Machine-learning estimates, not calculations

{"compound": "4H-silicon carbide", "system": "vacancy-assisted diffusion of substitutional I on C sites, charge state -1", "method": "estimated r2SCAN", "migration barrier [eV]": 4.38}